Estimated by a model fitted to DFT

Calculations on Ti on La's site next to interstitial C in rhombohedral LaAlO3 with ML-estimated HSE06 yield an energy released by the reaction Ti_La(+1) + C_i(0) → Ti_La–C_i(+1) of 1.81 eV. With ML-predicted HSE06, we obtain for a Ga_Si substitution next to interstitial H in α-quartz SiO2 a binding energy (positive if they attract) (Fermi level at mid-gap) of 1.81 eV. Calculations on Na occupying one Mg site adjacent to Se at a site normally held by O in periclase (MgO) with ML-HSE06 (remark: shallow levels aren't counted) yield a ε(0/-1) referenced to the valence band edge of 1.83 eV. Calculations on diffusing Si interstitials carrying total charge +2 in La2O3 (P-3m1) (hexagonal) with ML-estimated HSE06 yield an activation energy for migration of 1.68 eV. Calculations on a cadmium atom occupying a germanium site paired with an O_i interstitial in tetragonal GeO2 with surrogate HSE06 (remark: shallow levels aren't counted) yield a ε(-1/-2) above the valence band maximum of 2.06 eV. With surrogate HSE06, we obtain for Ga_C bound to a nearest-neighbour C vacancy in charge state +1 in diamond an energy barrier for diffusion (excluding formation) of 9.56 eV. With ML-predicted HSE06, we obtain for the Sr_In-V_O complex in cubic In2O3 a binding energy of the neutral pair of 3.01 eV. With surrogate HSE06, we obtain for Re occupying one Ti site directly beside Ta occupying one Ti site in rutile TiO2 (remark: shallow levels aren't counted) a +3/+2 thermodynamic level (from VBM) of 2.41 eV. With estimated HSE06, we obtain for the Si_O-Ni_i complex in β-Ga2O3 (remark: shallow levels aren't counted) a ε(+4/+2) − E_V of 1.71 eV. Calculations on the interstitial Ge atom [-2] in zinc-blende ZnSe with ML-predicted r2SCAN yield an activation energy for migration of 0.93 eV. With ML-estimated HSE06, we obtain for an extra, interstitial Cr atom next to an extra, interstitial N atom in diamond cubic Si (Fd-3m) (remark: shallow levels aren't counted) a +1/0 ionization level above the VBM of 0.42 eV. Calculations on the +3 state of diffusing Al interstitials in zinc-blende ZnTe with ML-r2SCAN yield a migration barrier of 1.04 eV. With ML-r2SCAN, we obtain for Ga migration by the interstitial mechanism in LiTaO3 (R3c) (rhombohedral, charge +3) an activation energy for migration of 1.98 eV. Calculations on the Cd_Al-V_Al pair in charge state -3 in θ-Al2O3 with surrogate HSE06 yield an energy barrier for diffusion (excluding formation) of 2.58 eV. With estimated HSE06, we obtain for the Al_C-Zr_C pair in 4H-SiC a binding energy (positive if they attract) (Al_C(-1) + Zr_C(0) → Al_C–Zr_C(-1)) of 0.17 eV. Calculations on the first-neighbour pair formed by the Y-on-In substitution and an interstitial Fe atom in crystalline InGaZnO4, with Ga and Zn ordered in rows with ML-predicted HSE06 yield a pair binding energy (Y_In(0) + Fe_i(+1) → Y_In–Fe_i(+1)) of 0.15 eV. Calculations on a complex of a Si atom occupying a Sn site and a V_O vacancy in rutile SnO2 with surrogate HSE06 yield a binding energy (attraction positive) for Si_Sn(0) + v_O(+2) → Si_Sn–v_O(+2) of 0.85 eV. Calculations on a La_Hf substitution paired with a Li_Hf substitution in monoclinic HfO2 with estimated HSE06 yield an energy released by the reaction La_Hf(0) + Li_Hf(0) → La_Hf–Li_Hf(0) of 1.52 eV. Calculations on Sn on Zn's site next to interstitial C in wurtzite ZnO with ML-predicted HSE06 (remark: shallow levels aren't counted) yield a ε(+2/0) − E_V of 2.08 eV. Calculations on Zn on the Al site beside a Mo atom occupying an Al site in zinc-blende AlAs with ML-predicted HSE06 yield a neutral complex dissociation energy of 1.58 eV. With ML-HSE06, we obtain for a complex of Mg at a Ga site and an extra, interstitial Fe atom in wurtzite GaN (P63mc) a binding energy associated with Mg_Ga(-1) + Fe_i(+2) → Mg_Ga–Fe_i(+1) of 1.46 eV. Calculations on B on Ge's site next to interstitial Be in diamond-cubic Ge (Fd-3m) with estimated HSE06 (remark: shallow levels aren't counted) yield a transition level above valence band (+1/-1) of 0.56 eV. With estimated HSE06, we obtain for B on Si's site next to Mg on Si's site in zinc-blende SiGe (F-43m) (an ordered alloy) (remark: shallow levels aren't counted) a position of the -2/-3 level above the VBM of 0.77 eV. Calculations on Ge on the Be site paired with a Be vacancy in charge state 0 in BeO (wurtzite) with ML-estimated HSE06 yield a migration energy of 2.4 eV.